Approximate values: calculated results with some random noise added.

The approximate r2SCAN+rVV10 with HSE06 band edges number for the conduction band offset of Bi12GeO20 with respect to La2SiO5 of I23 Bi12GeO20(100) on top of P2_1/c La2SiO5(100) is -2.76 eV.
The approximate HSE06 hybrid DFT number for the binding energy of the complex (energy cost of separating the pair) for neutral defects of the N-H pair (N_O–H_i) in sapphire (aluminum oxide) is about 6.0 eV.
The approximate r2SCAN meta-GGA value of the lowest energy found at a separation of 4.65 Å relative to the nearest-neighbor pair (charge state -2) for the Al-Y pair (AlSi–YHf) in hafnon (hafnium orthosilicate) is about -0.22 eV.
The approximate HSE06 with spin–orbit coupling result for the conduction band offset of In0.5Al0.5As with respect to InP of the interface of InP with InAlAs (In fraction 0.5), (001) orientation, at the in-plane lattice constant of InP is 0.3 eV.
